Rough figures, taken from calculations and perturbed at random.

For a system consisting of the carbon–germanium complex (C_{O}–Ge_{Zr}) in monoclinic zirconia (P2₁/c), the approximate hybrid DFT (HSE06) Ec − ε(+4/+2) is about 2.9 eV.
Approximate hybrid DFT (HSE06) predicts the Ec − ε(0/-1) for the antimony–vacancy complex (Sb_{Si}–Va_{Si}) in diamond cubic silicon (Fd3̄m) to be about 0.39 eV.
According to approximate hybrid DFT (HSE06), the Ec − ε(-1/-2) for the lanthanum–vacancy complex (La_{Zr}–Va_{O}) in monoclinic zirconia equals about 0.44 eV.
For the Ec − ε(+3/+2) of the nitrogen–vacancy complex (N_{O}–Va_{Zn}) in IGZO (P2/m, an ordered alloy) (remark: N_O–v_Zn(+3) can rearrange into a lower defect; the host may rearrange around N_O–v_Zn(+3); N_O–v_Zn(+2) can rearrange into a lower defect; the host may rearrange around N_O–v_Zn(+2); N_O–v_Zn can rearrange into a lower defect), approximate hybrid DFT (HSE06) yields 0.93 eV.
In the case of the silicon–silicon complex (Si_{Al}–Si_{Al}) in alpha-alumina (R3̄c), the Ec − ε(+2/-2) from approximate hybrid DFT (HSE06) is about 1.62 eV.
We consider a substitutional boron impurity at the magnesium site (B_{Mg}) in magnesium oxide (Fm3̄m), for which the approximate hybrid DFT (HSE06) Ec − ε(+1/0) is about 1.12 eV.
